Surrogate-model predictions for known or invented materials.

Crystal & Space group & System & Method & Remark & Formation energy in the 0 charge state with the Fermi level at the valence band maximum [eV] \\
\hline
gallium monoarsenide (GaAs) & P6_3mc, No. 186 & Te_As defect, defect formation energy minimized over growth conditions & ML-r2SCAN with HSE06 band edges & further charges may be stable & 1.23 \\